ML-r²SCAN+rVV10 gives HfTcSn$_{4}$ (I4/mcm) a predicted electronic band gap of 0.00 eV.